Machine-learning estimates, not calculations

With ML-predicted r²SCAN+rVV10, we obtain for the AgMg(110)–Si-terminated Mo5Si3(110) (W5Si3 type) interface (remark: this method has passed no lab check, and failed one on pairs that react) a work of separation (WoS) of 2 J/m².

With ML-predicted r²SCAN+rVV10, we obtain for Na3As(0001) [P6_3/mmc] deposited on SrCaSi(100) [Pnma] a work of interfacial separation of 1 J/m².

With ML-predicted r²SCAN+rVV10, we obtain for TiO2(112) [I4_1/amd] deposited on KMgF3(100) [Pm-3m] a work of interfacial separation of 0.7 J/m².

With ML-predicted r²SCAN+rVV10, we obtain for Fe(100) [Im-3m] deposited on NbO(100) [Pm-3m] a work of interfacial separation of 5.5 J/m².

Calculations on CdSe(100) [F-43m] deposited on Ba2In2O5(100) [Ima2] with ML-predicted r²SCAN+rVV10 yield a work of interfacial separation of 2.3 J/m².

Calculations on FeRh(111) [Pm-3m] deposited on SrCuAs(0001) [P6_3/mmc] with ML-predicted r²SCAN+rVV10 (remark: this method failed a lab check: work of separation) yield a work of interfacial separation of 2.1 J/m².

With ML-predicted r²SCAN+rVV10, we obtain for the Sn(100)–MoSi2(001) (molybdenum disilicide type) interface (remark: this method has passed no lab check, and failed one on pairs that react) a work of separation (WoS) of 1.6 J/m².

With ML-predicted r²SCAN+rVV10, we obtain for Fm-3m CaS(100) on P-62m SrP(10-10) a work of interfacial separation of 0.8 J/m².

With ML-predicted r²SCAN+rVV10, we obtain for the Ga(010)–MoB(112) (α-MoB type) interface (remark: this method has passed no lab check, and failed one on pairs that react) a work of separation (WoS) of 2.6 J/m².

With ML-predicted r²SCAN+rVV10, we obtain for Pm-3n Nb3Ge(100) on P-31m Ta2N(10-10) a work of interfacial separation of 5.3 J/m².

Calculations on Fd-3m MgCu2(110) on F-43m ZnTe(110) with ML-predicted r²SCAN+rVV10 (remark: this method failed a lab check: work of separation) yield a work of interfacial separation of 1.4 J/m².

Calculations on LaMg2(111) [Fd-3m] deposited on TiB2(10-12) [P6/mmm] with ML-predicted r²SCAN+rVV10 yield a work of interfacial separation of 3.1 J/m².

Calculations on Cs2PtCl6(100) [Fm-3m] deposited on Cs2PbCl6(100) [Fm-3m] with ML-predicted r²SCAN+rVV10 yield a work of interfacial separation of 0.5 J/m².

Calculations on LaGa2(10-11) [P6/mmm] deposited on Hf(0001) [P6_3/mmc] with ML-predicted r²SCAN+rVV10 yield a work of interfacial separation of 2.8 J/m².

With ML-predicted r²SCAN+rVV10, we obtain for Ru(10-10) [P6_3/mmc] deposited on Ru4Si3(010) [Pnma] a work of interfacial separation of 4.8 J/m².

Calculations on Co(111) [Fm-3m] deposited on RbDyS2(10-14) [R-3m] with ML-predicted r²SCAN+rVV10 (remark: this method failed a lab check: work of separation) yield a work of interfacial separation of 1.6 J/m².